At the ML-r2SCAN+rVV10 level, RbBSe3 (P21/c) (remark: without LO-TO splitting) shows a highest zone-center phonon of 637 cm-1.

At the ML-r2SCAN+rVV10 level, AuBiHf2Se7 (#88) (remark: without LO-TO splitting) shows a highest zone-center phonon of 228 cm-1.

According to ML-r2SCAN+rVV10, ordered In1.75Ga0.25O3 (#148) (remark: without LO-TO splitting) has a highest zone-center phonon of 644 cm-1.

According to ML-DFT-r2SCAN, Pb3Sb4O9 (R3) (remark: without LO-TO splitting) has a highest zone-center phonon of 715 cm-1.

According to ML-DFT-r2SCAN, Al5NaON5H (#12) (remark: without LO-TO splitting) has a highest zone-center phonon of 2299 cm-1.

According to ML-r2SCAN+U, Co2SiP4O14 (#15) (remark: without LO-TO splitting) has a highest zone-center phonon of 1312 cm-1.

According to ML-DFT-r2SCAN, Ra2MoO5 (I4mm) (remark: without LO-TO splitting) has a highest zone-center phonon of 867 cm-1.

At the ML-r2SCAN+rVV10 level, C5H9NS2 (P-1) (remark: without LO-TO splitting) shows a highest zone-center phonon of 3274 cm-1.

At the ML-DFT-r2SCAN level, Al8Fe4V (#8) (remark: without LO-TO splitting) shows a highest zone-center phonon of 412 cm-1.

According to ML-DFT-r2SCAN, Mg4BaGe3 (#123) (remark: without LO-TO splitting) has a highest zone-center phonon of 291 cm-1.

At the ML-DFT-r2SCAN level, AlLaCO (#186) (remark: without LO-TO splitting) shows a highest zone-center phonon of 725 cm-1.

According to ML-DFT-r2SCAN, MgCaSbF (#129) (remark: without LO-TO splitting) has a highest zone-center phonon of 319 cm-1.